# Predictions of a model fitted to DFT for possibly hypothetical materials

[ML-r2SCAN+rVV10] B4MgO7(010) surface (Amm2): γ_surf = 0.98 J/m^2
[ML-r2SCAN] LiNbSSe(01-12) surface (R3m): γ_surf = 1.08 J/m^2
[ML-r2SCAN+rVV10] MgGa2SiN4 (Pmn21), (230) surface: γ_surf = 2.17 J/m^2
[ML-r2SCAN+rVV10] Sr3VO4 (P4/mmm), (111) surface: γ_surf = 1.03 J/m^2
[ML-r2SCAN+rVV10] S5TeU2(100) surface (Cmcm): γ_surf = 0.32 J/m^2
[ML-r2SCAN] C5Mg4(310) surface (I4/m): γ_surf = 0.93 J/m^2
[ML-r2SCAN+rVV10] AuHgInSSe3Sn(001) surface (Cm): γ_surf = 0.30 J/m^2
[ML-r2SCAN] Ca2Mg2Au15 (R-3m), (01-18) surface: γ_surf = 0.88 J/m^2
[ML-r2SCAN] HgFe2O4 (Fd-3m), (111) surface: γ_surf = 1.08 J/m^2
[ML-r2SCAN+rVV10] Y7U4Br12N8 (P1), (001) surface: γ_surf = 0.15 J/m^2
[ML-r2SCAN] GaGeTb2Zr2(0001) surface (R-3m): γ_surf = 1.22 J/m^2
[ML-r2SCAN] Cu2FeS2Te2Zn(012) surface (Fmm2): γ_surf = 0.37 J/m^2